# A fitted model's guesses for real and hypothetical materials

With ML-r2SCAN, we obtain for orthorhombic HgB5O7F3 (Cmc2_1, orthorhombic) a largest thickness-shear coupling k² of 4 %.

Calculations on tetragonal B2Ti3O3N4 (P-42_1m, tetragonal) with ML-r2SCAN yield a largest thickness-shear coupling k² of 1 %.

Calculations on tetragonal Zr2AgGeTeRh (P-4m2, tetragonal) with ML-r2SCAN yield a largest thickness-shear coupling k² of 1 %.

Calculations on La4O4Se2W (Amm2) with ML-r2SCAN yield a largest thickness-shear coupling k² of 4 %.

With ML-r2SCAN, we obtain for orthorhombic Ca2Bi2O5 (Ima2, orthorhombic) a largest thickness-shear coupling k² of 19 %.

With ML-r2SCAN, we obtain for YBiP2O8 (I-4m2) a largest thickness-shear coupling k² of 4 %.

With ML-r²SCAN+rVV10 and r²SCAN, we obtain for cubic MgCd3S4 (P-43m, cubic) a largest thickness-shear coupling k² of 5 %.

Calculations on orthorhombic InMnO4 (C222_1, orthorhombic) with ML-r2SCAN yield a largest thickness-shear coupling k² of 1 %.